Crystal, Space group, Case, Functional, Remark, Result
monoclinic Sr2NpMoO6, "P21/c, no. 14", (010) surface plane, ML-r2SCAN+rVV10, -, ionization potential 3.90 eV
amorphous Fe80Cr11Si9 alloy (at.%), -, -, ML-r2SCAN, a learned potential made the glass, density 7.25 g/cm³
interface of PbGeO3 with KTa0.75Nb0.25O3 grown on NaTa0.25Sb0.75O3(001), -, -, an ML model of a dielectric-dependent hybrid with spin–orbit coupling, this method failed a lab check, electron barrier from the first layer into the second 1.60 eV
LuScAs2, I41/amd, -, ML-r2SCAN, -, formation energy -1.64 eV per atom
Mn3Al42Ru7Rh7Au, P1, -, ML-r2SCAN+rVV10, -, formation energy -0.64 eV per atom
orthorhombic Rh3AuGe4, "Pbcn, no. 60", -, ML-r2SCAN, -, bulk modulus 159 GPa
a-Al22Te36Se42 (at.%), -, -, ML-r2SCAN+rVV10, a learned potential made the glass, Young's modulus 22.3 GPa
interface of AgNbO3 with Ca0.5Pb0.5Sn0.75Ge0.25O3 grown on SrTiO3(001), -, -, an ML model of a dielectric-dependent hybrid with spin–orbit coupling, this method failed a lab check, hole barrier from the first layer into the second -0.06 eV
tetragonal SrCo2Ge2, "I4/mmm, no. 139", -, ML-PBEsol with spin–orbit coupling, -, resistivity at 300 K 21.4 μΩ cm
W2MoN5, P63/mmc, -, ML-OFR2, -, formation energy -0.36 eV per atom
trigonal CoGaS3, "P321, no. 150", -, ML-r2SCAN+rVV10, -, shear modulus 29.6 GPa
ML arsenene on a Ta (110) electrode, -, -, ML-r2SCAN+rVV10 with HSE06 band edges, this method failed a lab check, electron barrier 0.96 eV
orthorhombic NiSi (001)/tetragonal Cu2WS4 (001) interface, -, -, ML-r2SCAN+rVV10 with HSE06 band edges, this method failed a lab check, electron barrier 0.60 eV
trigonal SrICl, "P3212, no. 153", -, ML-r2SCAN+rVV10, -, predicted band gap 4.73 eV
tetragonal Bi4PdPtSe5, "P42/mmc, no. 131", -, ML-r2SCAN, -, bulk modulus 65 GPa
Y2TiAlN, P4/mmm, -, ML-r2SCAN, -, bulk modulus 105 GPa
trigonal AlMoO3, "P-31m, no. 162", -, ML-r2SCAN+U, -, predicted band gap 3.67 eV
trigonal ordered ZnTe0.5Se0.5, "P3m1, no. 156", lithium-on-zinc substitution (Li_Zn), ML-r2SCAN+rVV10 with HSE06 band edges, further charges may be stable, transition level above valence band (0/-1) 0.06 eV
triclinic Ba6Sn2Te5Se4S3, "P-1, no. 2", temperature: 300, ML-r2SCAN+rVV10, -, mean lattice thermal conductivity with one isotope of each element at 300 K by the Boltzmann equation in r2SCAN 0.69 W/(m K)
trigonal AlS3O9Cl3, "P-3, no. 147", -, ML-r2SCAN and HSE06, -, electronic permittivity 2.35
cubic Y3ScO6, "Ia-3, no. 206", -, ML-r2SCAN, without LO-TO splitting, highest zone-center phonon frequency 606 cm⁻¹
hexagonal Sc2SnSe, "P63/mmc, no. 194", -, ML-r2SCAN, -, predicted band gap 0.00 eV
TiAl (101) on wurtzite-type BeO (10−10), -, -, ML-r2SCAN+rVV10 with HSE06 band edges, -, electron barrier 4.84 eV
triclinic Pd16Sc16S15, "P1, no. 1", -, ML-r2SCAN, -, predicted band gap 0.00 eV